Estimates for ideal, clean interfaces

| Formula | Functional | Remark | Work of separation (WoS) [J/m^2] |
|---|---|---|---|
| P63/mmc BN(0001) on P-3m1 Nd2O3(0001) | ML-estimated r2SCAN+rVV10 | - | 0.3 |
| Immm Li2PdO2(011) on P42/mnm MnF2(101) | ML-estimated r2SCAN+rVV10 | - | 0.9 |
| Pnma PtSi(101) on P-6m2 ZrTe(10-11) | ML-estimated r2SCAN+rVV10 | - | 2.5 |
| Cu3TaTe4 (110) [P-43m]/GaSb (110) [F-43m] stack | ML-estimated r2SCAN+rVV10 | - | 0.6 |
| P6222 NbSi2(10-11) on P4/mmm PdHg(101) | ML-estimated r2SCAN+rVV10 | - | 2.6 |
| Pt (110) [Fm-3m]/Ca (111) [Fm-3m] stack | ML-estimated r2SCAN+rVV10 | - | 4.2 |
| LaRu2 (110) [Fd-3m]/Pd3B (001) [Pnma] stack | ML-estimated r2SCAN+rVV10 | - | 3.4 |
| WB2 (10-12) [P6_3/mmc]/SrS (100) [Fm-3m] stack | ML-estimated r2SCAN+rVV10 | this method failed a lab check: work of separation | 1 |
| Co2MnSi (111) [Fm-3m]/In (110) [I4/mmm] stack | ML-estimated r2SCAN+rVV10 | - | 2.8 |
| Cmcm NbB(001) on R-3m Y2C(0001) | ML-estimated r2SCAN+rVV10 | - | 2.8 |
| Ir (110) [Fm-3m]/Pt (100) [Fm-3m] stack | ML-estimated r2SCAN+rVV10 | - | 4.7 |
| ZrSi2 (001) [Cmcm]/W (100) [Im-3m] stack | ML-estimated r2SCAN+rVV10 | - | 4.9 |
| P6/mmm ZrB2(10-11) on R-3m PtCoO2(11-20) | ML-estimated r2SCAN+rVV10 | - | 3.3 |
| Ti3Ge (101) [I-4]/ScAl3 (111) [Pm-3m] stack | ML-estimated r2SCAN+rVV10 | - | 2.9 |
| P42/mnm IrO2(101) on P63/mmc Re(10-10) | ML-estimated r2SCAN+rVV10 | - | 4.4 |
| Pm-3m NdHg(111) on C2/c Y2MoO6(110) | ML-estimated r2SCAN+rVV10 | this method failed a lab check: work of separation | 1.9 |
| CoPt (101) [P4/mmm]/Lu (0001) [P6_3/mmc] stack | ML-estimated r2SCAN+rVV10 | - | 4.3 |
| C2/c Ta6S(001) on Cmcm TiSi2(010) | ML-estimated r2SCAN+rVV10 | - | 4.1 |
| Co (10-10) [P6_3/mmc]/BaSnO3 (110) [Pm-3m] stack | ML-estimated r2SCAN+rVV10 | this method failed a lab check: work of separation | 2.2 |
| Sr3SnO (100) [Pm-3m]/BaF2 (111) [Fm-3m] stack | ML-estimated r2SCAN+rVV10 | this method failed a lab check: work of separation | 0.7 |
| Li2S (110) [Fm-3m]/NbFeSb (110) [F-43m] stack | ML-estimated r2SCAN+rVV10 | - | 1.4 |
| Mo3Ge (100) [Pm-3n]/RuSi (100) [P2_13] stack | ML-estimated r2SCAN+rVV10 | this method failed a lab check: work of separation | 4.7 |
| Pnma Ni2Si(100) on C2/c Cu6Sn5(001) | ML-estimated r2SCAN+rVV10 | - | 2.9 |
| Pnma NiSi(111) on R3m KNO3(11-20) | ML-estimated r2SCAN+rVV10 | this method failed a lab check: work of separation | 0.8 |
| CuSe2 (001) [Pnnm]/ZrN (100) [Fm-3m] stack | ML-estimated r2SCAN+rVV10 | - | 2 |
| Co2B (101) [I4/mcm]/TiN (100) [Fm-3m] stack | ML-estimated r2SCAN+rVV10 | - | 2.4 |
| CoSi2 (110) [Fm-3m]/K2S (111) [Fm-3m] stack | ML-estimated r2SCAN+rVV10 | this method failed a lab check: work of separation | 0.4 |
| Pnma Pt2Ge3(100) on Pm-3m LaPd3(100) | ML-estimated r2SCAN+rVV10 | - | 3.4 |
| CaCN2 (01-12) [R-3m]/CuCl (110) [F-43m] stack | ML-estimated r2SCAN+rVV10 | - | 0.9 |
| ZnSe2 (110) [Pa-3]/Na2Te (110) [Fm-3m] stack | ML-estimated r2SCAN+rVV10 | - | 0.6 |
| MoN (10-11) [P6_3mc]/BaCu2S2 (100) [Pnma] stack | ML-estimated r2SCAN+rVV10 | this method failed a lab check: work of separation | 2.3 |
| NbP (001) [I4_1md]/AgCd2GaS4 (100) [Pmn2_1] stack | ML-estimated r2SCAN+rVV10 | this method failed a lab check: work of separation | 2.5 |